Compound, Space group, Method, Result
CaLaGaO4, Pnma, ML-r2SCAN, electronic permittivity 3.50
CsRbMgPb, P21/m, "ML-HSE06, on the structure from r2SCAN+rVV10", electronic permittivity in HSE06 9.8
K3NpO4(OH)2·3H2O, C2/c, ML-r2SCAN, electronic permittivity 2.65
YTa(PO4)2(SO4), Cc, ML-r2SCAN, electronic permittivity by r2SCAN 2.81
ordered CaS0.25Se0.75, R3m, ML-r2SCAN, electronic permittivity by r2SCAN 3.52
weberite-type Sm3TaO7, C2221, ML-r2SCAN, electronic permittivity 4.29
Ba3Si4I2, P1, ML-r2SCAN and r2SCAN+rVV10, electronic permittivity 6.72
barium trisulfide, P-421m, ML-r2SCANh, electronic permittivity 5.27
NaInHfF6, P-31c, ML-r2SCAN, electronic permittivity by r2SCAN 2.35
KNa2LiZnP2O9, P21/m, ML-r2SCAN, electronic permittivity 2.40
RbSr2Al3O10, P-1, ML-r2SCAN, electronic permittivity by r2SCAN 2.56
Mg2Be4In3Sb3Te6, P212121, ML-r2SCAN, electronic permittivity by r2SCAN 8.9